These calculated values have been blurred a little, so none is exact.

The approximate HSE06 hybrid DFT functional places the complex binding energy (Mg_Zr^• + Y_Zr^• ⇌ (Mg_Zr-Y_Zr)^••, energy released on pairing) for the yttrium–magnesium complex (Y_Zr–Mg_Zr) in monoclinic zirconia (remark: the host may rearrange around Mg_Zr–Y_Zr(+2); the host may rearrange around Mg_Zr(+1); the host may rearrange around Y_Zr(+1)) at 0.88 eV.
The approximate r2SCAN meta-GGA free energy change per solute atom on segregation from the bulk to grain boundaries for Ca-doped Ti at 500 K is about -0.37 eV.
The value we adopt for the approximate HSE06 hybrid DFT complex binding energy (neutral pair from neutral constituents, energy released on pairing) of the tin–silicon complex (Sn_C–Si_C) in diamond (carbon) is -3.5 eV.
The approximate HSE06 hybrid DFT prediction for the bulk-to-interface segregation energy ΔE_seg (GaN bulk reference) of iron substituted for aluminum or gallium at the interface between Al0.25Ga0.75N and the GaN(0001) substrate (2.85×10¹⁴ per cm²) is about -0.06 eV.
For In migration by the vacancy mechanism in Al2O3 (C2/m, θ-phase, on Al's site, paired with a vacancy of Al, charge -3), we find the approximate r2SCAN meta-GGA upper limit of the migration energy for three-dimensional diffusion to be about 2.93 eV.
Estimated energy of segregation from the germanium interior to the interface for the Cl interstitial at the interface between Ge and the Si(111) substrate (1.95×10¹⁴ per cm²) (remark: another sort of site lies lower) (approximate HSE06 hybrid DFT): 0.0 eV.
For reference, the approximate HSE06 hybrid DFT E_m in the (0 0 1) plane for migration of the O_Si–V_Si pair in 4H-silicon carbide (P6_3mc, no. 186, neutral, unpaired electrons: 2) (remark: In r2SCAN the search met a form with two or more host atoms on other elements' sites, 5.6 eV under the path's top; The r2SCAN search in 96 sites also met a path whose top is at only about 6.6 eV; If the spin changes on the way, to 0 unpaired electrons, the barrier in r2SCAN could be as low as 5.44 eV; If the spin changes on the way, to 0 unpaired electrons, the barrier in HSE06 could be as low as 5.82 eV, or lower if opposite spins part; In r2SCAN, in the smaller cell, this record's own spin lies at only 6.23 eV at the highest saddle of the path with 0 unpaired electrons) is about 7.4 eV.
Next is a boron nitride/calcium iodide heterobilayer (remark: this method failed a lab check: barrier for holes), where approximate r2SCAN+rVV10 with HSE06 band edges puts the valence band offset ΔE_v (positive if lower in BN) at -0.45 eV.
In the approximate r2SCAN meta-GGA description of germanium substituted for gallium or indium at the interface between In0.5Ga0.5P and the GaAs(001) substrate (1.56×10¹⁴ per cm²), the energy with respect to the principal interfacial site when replacing Ga in the eighth atomic plane of GaAs is about 0.09 eV.
Property: complex binding energy (E_F at midgap, energy released on pairing); system: F on O's site next to Hf on In's site in bixbyite In2O3 (Ia-3); approximate HSE06 hybrid DFT value: about -0.25 eV.
In approximate HSE06 hybrid DFT, the complex binding energy (neutral pair from neutral constituents, energy released on pairing) associated with Li on Zn's site next to interstitial H in zinc-blende ZnSe (F-43m) is 3.22 eV.
Question: For Ni(111) on TiSi2(001) (C49 structure) (remark: this method failed its lab check), what is the work of separation W_sep in approximate r2SCAN+rVV10? Answer: 3.89 J/m^2.
Next is the zirconium–silicon complex (Zr_Sc–Si_Sc) in cubic scandium oxide (Ia-3, no. 206), where approximate r2SCAN meta-GGA puts the (1−/2−) defect level above the top of the valence band at about 4.4 eV.
Result for Al on Si's site next to vanadium (V, which isn't a vacancy) on Si's site in 4H-SiC (P63mc), approximate HSE06 hybrid DFT level, complex binding energy (neutral pair from neutral constituents, energy released on pairing): about 1.93 eV.
The approximate PBE0 (2+/0) defect level above the top of the valence band for the lanthanum–lanthanum complex (La_Zr–La_Zr) in monoclinic zirconia (remark: the host may rearrange around La_Zr–La_Zr(+2); the host may rearrange around La_Zr–La_Zr(0)) is 0.47 eV.
With approximate HSE06 hybrid DFT, the bulk-to-interface segregation energy ΔE_seg (In0.5Al0.5As bulk reference) for Cu_i at the In0.5Al0.5As/In0.5Ga0.5As(001) heterointerface (1.44×10¹⁴ per cm²) is about -0.06 eV.
For amorphous Ba0.6Ti0.4O1.2N0.13 on GaN (remark: a learned potential made the glass), the hole injection barrier expected from approximate r2SCAN with hybrid band edges is 0.08 eV.
